According to ML-r2SCAN, quasi-harmonic to first order, Cs2BaHf2Ge3O9 (P-62c) has a r²SCAN orientation-averaged coefficient of linear thermal expansion at room temperature of 10.0 ppm/K. According to ML-r2SCAN, amorphous Zr0.92Al0.08OxNy (N/(N+O) = 0.32) (remark: a learned potential made the glass) has a static relative permittivity of 26.7. At the ML-r2SCAN+rVV10 level, monolayer SnO on RuAl(110) shows an energy per unit area to separate the interface into unrelaxed slabs of 2.01 J/m2. At the ML-r2SCAN level, Mg2 N4 Ru1 W1 (Cm, monoclinic) shows an estimated bandgap energy of 0.06 eV. At the ML-r2SCAN level, La1 Mg1 Ta2 Zr2 (Fmmm, orthorhombic) shows a plasma frequency of 3.18 eV. According to ML-r2SCAN, Ti2Ge9 (C2/c) has a plasma frequency of 2.76 eV. According to ML-r2SCAN, crystalline Ca/a-Al2O3 (remark: a learned potential made the glass) has a work per unit area to separate the interface without relaxation of 3.02 J/m2. At the ML-HSE06 level, Ge4O3Se5 (P2) shows an estimated bandgap energy of 2.62 eV. At the ML-r2SCAN with HSE06's shift level, amorphous P13Se37Te50 (remark: a learned potential made the glass; this method failed a lab check) shows an estimated Tauc gap energy E_T of 0.73 eV. According to ML-r2SCAN+rVV10, Pmmn Cu3Al(100) on I41/amd MoB(001) (remark: this method failed a lab check) has a work of separation W_sep of 3.61 J/m2. According to ML-r2SCAN+rVV10, amorphous P88Al12 oxide (remark: a learned potential made the glass) has a Young's modulus (Y) of 55 GPa. According to ML-r2SCAN+D3, amorphous Sb30Se25Te45 (remark: a learned potential made the glass) has a ΔE_f of -0.04 eV/atom. According to ML-r2SCAN, crystalline W3Ti/a-HfO2 (remark: a learned potential made the glass; this method failed a lab check) has an effective work function of 3.87 eV. According to ML-r2SCAN+rVV10, K2 Pb1 S4 Si1 (100) (P21/c, monoclinic) (from the bulk band edges) has a valence band maximum below the vacuum level of 5.11 eV. According to ML-HSE06, Ba2 H1 O6 Te1 (P1, triclinic) (remark: without LO-TO splitting) has a top zone-centre optical mode of 3081 cm-1. According to an ML model of a learned potential, amorphous Si0.64Al0.19Mg0.17O1.735 has a density ρ of 2.39 g/cm³. At the ML-r2SCAN+rVV10 level, the (001) surface of TiN5O5F9 (P-42m) shows an E_surf of 0.16 J/m2. At the ML-r2SCAN+rVV10 level, 1L SnS contacted by In (101) shows an energy per unit area to separate the interface into unrelaxed slabs of 0.50 J/m2. According to ML-r2SCAN, the (010) surface of Sr2Ca13 (P-1) has a work function φ of 2.81 eV. According to ML-r2SCAN, Ba1 Y5 Zn6 (Cmmm, orthorhombic) has a plasma frequency of 3.29 eV. According to ML-r2SCAN+rVV10, As1 Bi1 Ca4 (P4/mmm, tetragonal) has an elastic shear modulus of 22.5 GPa. At the ML-r2SCAN level, Bi2 Na1 O6 Ta1 (211) (Pa-3, cubic) shows a valence band maximum below the vacuum level of 5.89 eV. According to ML-r2SCAN, a neutral copper vacancy (V_Cu) in Cu2 Hf1 In6 Pa3 (P6/mmm, hexagonal) (μ_Cu at the Cu-rich limit) has a formation enthalpy of 0.72 eV. According to ML-RPBE, Ni1 Pt5 (10-10) (P6/mmm, hexagonal) has a RPBE adsorption energy of H of -0.45 eV. According to ML-HSE06, a substitutional tin impurity at the phosphorus site (Sn_P) in ordered Ga0.75Al0.25P (P-43m, cubic) (remark: further charges may be stable) has a (-1/0) defect level above the top of the valence band of 0.82 eV. According to ML-r2SCAN+rVV10, the La (001)/NaTaO3 (120) (orthorhombic perovskite structure) interface (remark: this method failed a lab check) has a work of separation W_sep of 1.70 J/m2. According to ML-r2SCAN+rVV10 with HSE06 band edges, tetragonal YSi2 (001) on a CaWO4 (001) substrate (remark: this method failed a lab check) has an n-type Schottky barrier height of 0.87 eV. At the ML-r2SCAN+rVV10 level, Ba1 F6 Si1 (01-18) (R-3m, rhombohedral) shows a valence band maximum below the vacuum level of 9.06 eV. At the ML-r2SCAN+rVV10 level, R-3m Ba3V2O8(01-12) on Pm-3m BaSnO3(110), fit 4 (remark: this method failed a lab check) shows a work of separation W_sep of 1.39 J/m2. According to ML-r2SCAN+rVV10, Ba2 In1 Rh1 (R3m, rhombohedral) has an elastic shear modulus of 4.88 GPa. At the ML-r2SCAN+rVV10 with HSE06 band edges level, hydrogen in an interstitial position (H_i) in Ag2 Ge1 Mg1 Se4 (I222, orthorhombic) (at the chemical potential limit most favorable to the defect) (remark: further charges may be stable) shows an E_form (E_F at midgap) of 1.51 eV. At the ML-HSE06+D3 level, As1 S2 Sc1 Si1 (Pnma, orthorhombic) (remark: without LO-TO splitting) shows a top zone-centre optical mode of 554 cm-1.